melt-quenched amorphous Si–As–Te (41 at.% Si, 16 at.% As and 43 at.% Te)
functional: ML-r2SCAN+rVV10
remark: a learned potential made the glass
ΔE_f: 0.06 eV/atom

melt-quenched amorphous InPOx (In:P = 89:11)
functional: ML-r2SCAN+rVV10
remark: a learned potential made the glass
ΔE_f: -1.90 eV/atom

amorphous Sr96Ti4 oxide
functional: ML-r2SCAN+rVV10
remark: a learned potential made the glass
ΔE_f: -2.89 eV/atom

melt-quenched amorphous Ge–Sb–Se (36 at.% Ge, 37 at.% Sb and 27 at.% Se)
functional: ML-r2SCAN+rVV10
remark: a learned potential made the glass
ΔE_f: 0.02 eV/atom

amorphous Mo48Ga43Nb9 oxide
functional: ML-r2SCAN+rVV10
remark: a learned potential made the glass
ΔE_f: -2.23 eV/atom

amorphous Ni92Si8 at 2.103 g/cm³
functional: ML-r2SCAN+rVV10
remark: a learned potential made the glass
ΔE_f: 0.10 eV/atom

melt-quenched amorphous SnBaWOx (Sn:Ba:W = 50:25:25)
functional: ML-r2SCAN+rVV10
remark: a learned potential made the glass
ΔE_f: -2.22 eV/atom

melt-quenched amorphous Si-Sr-O-N (cation ratio Si:Sr = 59:41, N/(N+O) = 0.3)
functional: ML-r2SCAN+rVV10
remark: a learned potential made the glass
ΔE_f: -2.58 eV/atom